At the ML-r2SCAN level, Li2MgSiSe4 (space group No. 31) shows an electron effective mass m* of 0.52 mₑ.

According to ML-r2SCAN, RbBa2TaO5 (space group No. 71) has an electron effective mass m* of 0.98 mₑ.

At the ML-r2SCAN+rVV10 level, Ba2BiAlO6 (space group Fm-3m) shows an electron effective mass m* of 0.200 mₑ.

According to ML-r2SCAN+rVV10, Cs2KLuAs2 (space group No. 72) has an electron effective mass m* of 0.37 mₑ.

At the ML-r2SCAN level, RbCa2TiTlSe6 (space group No. 4) shows an electron effective mass m* of 1.35 mₑ.

According to ML-r2SCAN+rVV10, RbMgI3 (space group No. 194) has an electron effective mass m* of 0.44 mₑ.

At the ML-r2SCAN+rVV10 level, C10H13Cl3ZnN4 (space group No. 9) shows an electron effective mass m* of 7.4 mₑ.

At the ML-r2SCAN+rVV10 level, FrBaTaS4 (space group No. 11) shows an electron effective mass m* of 1.40 mₑ.

According to ML-r2SCAN, AgCuF5 (space group No. 2) has an electron effective mass m* of 1.62 mₑ.

At the ML-r2SCAN+U level, Mg5Ni3O8 (space group No. 166) shows an electron effective mass m* of 4.1 mₑ.

At the ML-r2SCAN level, RbAlSiS4 (space group No. 56) shows an electron effective mass m* of 0.88 mₑ.

According to ML-r2SCAN, Cs9Ba3Mg4As9H50 (space group Pc) has an electron effective mass m* of 1.10 mₑ.

According to ML-r2SCAN, SrSi31GeC33 (space group No. 140) has an electron effective mass m* of 0.50 mₑ.

According to ML-r2SCAN, BaYAlS4 (space group No. 11) has an electron effective mass m* of 0.67 mₑ.

At the ML-r2SCAN+rVV10 level, K4LiSn2Hg3Cl15 (space group No. 14) shows an electron effective mass m* of 1.02 mₑ.

At the ML-r2SCAN+U level, GaWMoS6 (space group No. 5) shows an electron effective mass m* of 1.62 mₑ.